Calculated results with some random noise added

4H-SiC [P63mc], C on Si's site next to interstitial F / approximate hybrid DFT (HSE06) (remark: C_Si–F_i can rearrange into a lower defect) / binding energy of the complex for C_Si^× + F_i′ ⇌ (C_Si–F_i)′ (positive means attraction): -0.1 eV
bixbyite In2O3 [Ia-3], Hf on In's site next to Hf on In's site / approximate hybrid DFT (HSE06) / binding energy of the complex for Fermi level at the host's own trapped hole's level (positive means attraction): 0.08 eV
HfO2 [Pca2_1], pair made of a strontium-on-hafnium substitution and a zirconium-on-hafnium substitution (Sr_Hf–Zr_Hf) / approximate hybrid DFT (HSE06) / binding energy of the complex for Sr_Hf′′ + Zr_Hf^× ⇌ (Sr_Hf–Zr_Hf)′′ (positive means attraction): -0.13 eV
zircon-type HfSiO4, pair made of a phosphorus-on-silicon substitution and a silicon monovacancy (P_Si–V_Si) / approximate hybrid DFT (HSE06) (remark: P_Si–v_Si(-3) may not be converged; P_Si–v_Si can rearrange into a lower defect; v_Si(-4) may not be converged; v_Si can rearrange into a lower defect) / binding energy of the complex for P_Si^• + V_Si′′′′ ⇌ (P_Si–V_Si)′′′ (positive means attraction): 1.13 eV
MgO, pair made of a sodium-on-magnesium substitution and a sodium-on-magnesium substitution (Na_Mg–Na_Mg) / approximate hybrid DFT (HSE06) / binding energy of the complex for Na_Mg′ + Na_Mg^× ⇌ (Na_Mg–Na_Mg)′ (positive means attraction): 0.75 eV
ordered Hf0.5Zr0.5O2 [Pc], pair made of an yttrium-on-zirconium substitution and an yttrium-on-zirconium substitution (Y_Zr–Y_Zr), an ordered alloy / approximate hybrid DFT (HSE06) / binding energy of the complex for neutral defects (positive means attraction): 0.33 eV
GaN, pair made of an arsenic-on-nitrogen substitution and a hydrogen interstitial defect (As_N–H_i) / approximate hybrid DFT (HSE06) / binding energy of the complex for As_N^× + H_i^• ⇌ (As_N–H_i)^• (positive means attraction): -0.02 eV
zincblende Si0.5Ge0.5 [F-43m], pair made of a carbon-on-silicon substitution and a carbon-on-silicon substitution (C_Si–C_Si), an ordered alloy / approximate hybrid DFT (HSE06) (remark: C_Si–C_Si can rearrange into a lower defect; C_Si(0) can rearrange into a lower defect) / binding energy of the complex for neutral defects (positive means attraction): 0.16 eV
c-BN, pair made of a carbon-on-nitrogen substitution and a nitrogen monovacancy (C_N–V_N) / approximate hybrid DFT (HSE06) (remark: C_N–v_N can rearrange into a lower defect; v_N can rearrange into a lower defect) / binding energy of the complex for C_N′ + V_N^× ⇌ (C_N–V_N)′ (positive means attraction): 0.81 eV
hexagonal La2O3 [P-3m1], F on O's site next to a vacancy of O / approximate hybrid DFT (HSE06) / binding energy of the complex for F_O^• + V_O^•• ⇌ (F_O–V_O)^••• (positive means attraction): -0.38 eV
CaF2 [Fm-3m], La on Ca's site next to a vacancy of F / approximate hybrid DFT (HSE06) / binding energy of the complex for neutral defects (positive means attraction): 0.88 eV
2H-WSe2 [P6_3/mmc], pair made of a phosphorus-on-selenium substitution and a tungsten monovacancy (P_Se–V_W) / approximate hybrid DFT (HSE06) (remark: P_Se–v_W(0) can rearrange into a lower defect; P_Se–v_W can rearrange into a lower defect) / binding energy of the complex for neutral defects (positive means attraction): 1.33 eV
AlAs, pair made of an oxygen-on-arsenic substitution and a silicon-on-aluminum substitution (O_As–Si_Al) / approximate hybrid DFT (HSE06) / binding energy of the complex for O_As′ + Si_Al^• ⇌ (O_As–Si_Al)^× (positive means attraction): 1.23 eV
ZnO, pair made of a silver-on-zinc substitution and a zinc monovacancy (Ag_Zn–V_Zn) / approximate hybrid DFT (HSE06) / binding energy of the complex for Ag_Zn^× + V_Zn^• ⇌ (Ag_Zn–V_Zn)^• (positive means attraction): 0.39 eV
molybdenite (MoS2) [P6_3/mmc], pair made of a nitrogen-on-sulfur substitution and a nitrogen-on-sulfur substitution (N_S–N_S) / approximate hybrid DFT (HSE06) / binding energy of the complex for Fermi level at the valence band maximum (positive means attraction): 0.86 eV
tetragonal SrTiO3 [I4/mcm], pair made of an aluminum-on-titanium substitution and a fluorine-on-oxygen substitution (Al_Ti–F_O) / approximate hybrid DFT (HSE06) (remark: sensitive to the host's soft mode; the perfect host can distort, which the reference lacks) / binding energy of the complex for Al_Ti′ + F_O^• ⇌ (Al_Ti–F_O)^× (positive means attraction): -0.19 eV
AlN, pair made of a calcium-on-aluminum substitution and a gallium-on-aluminum substitution (Ca_Al–Ga_Al) / approximate hybrid DFT (HSE06) / binding energy of the complex for Ca_Al^× + Ga_Al^× ⇌ (Ca_Al–Ga_Al)^× (positive means attraction): 0.1 eV
β-Si3N4 [P63/m], B on Si's site next to P on Si's site / approximate hybrid DFT (HSE06) / binding energy of the complex for B_Si′ + P_Si^• ⇌ (B_Si–P_Si)^× (positive means attraction): 0.47 eV
cubic diamond (C), pair made of substitutional sulfur and substitutional tin (S_C–Sn_C) / approximate hybrid DFT (HSE06) / binding energy of the complex for S_C^•• + Sn_C^× ⇌ (S_C–Sn_C)^•• (positive means attraction): -0.65 eV
cubic Y2O3 [Ia-3], pair made of an aluminum-on-yttrium substitution and an yttrium monovacancy (Al_Y–V_Y) / approximate hybrid DFT (HSE06) (remark: the host may rearrange around Al_Y–v_Y(0)) / binding energy of the complex for neutral defects (positive means attraction): 0.72 eV
monoclinic Ga2O3, pair made of an iron-on-gallium substitution and a hafnium-on-gallium substitution (Fe_Ga–Hf_Ga) / approximate hybrid DFT (HSE06) / binding energy of the complex for Fe_Ga^× + Hf_Ga^• ⇌ (Fe_Ga–Hf_Ga)^• (positive means attraction): -0.16 eV
InGaZnO4 [P2/m], pair made of a tin-on-gallium substitution and an oxygen monovacancy (Sn_Ga–V_O), an ordered alloy / approximate hybrid DFT (HSE06) / binding energy of the complex for Sn_Ga^• + V_O^•• ⇌ (Sn_Ga–V_O)^••• (positive means attraction): -1.81 eV
Si2N2O [Cmc2_1], pair made of an oxygen monovacancy and a hydrogen interstitial defect (V_O–H_i) / approximate hybrid DFT (HSE06) / binding energy of the complex for Fermi level at the conduction band minimum (positive means attraction): 0.01 eV
corundum (Al2O3), pair made of a germanium-on-aluminum substitution and a hafnium-on-aluminum substitution (Ge_Al–Hf_Al) / approximate hybrid DFT (HSE06) (remark: some electrons of Ge_Al–Hf_Al(-4) may be the host's own; Ge_Al–Hf_Al(-4) may not be converged; the host may rearrange around Ge_Al–Hf_Al(-4); some electrons of Ge_Al(-3) may be the host's own; some electrons of Hf_Al(-2) may be the host's own) / binding energy of the complex for Fermi level at the conduction band minimum (positive means attraction): 0.9 eV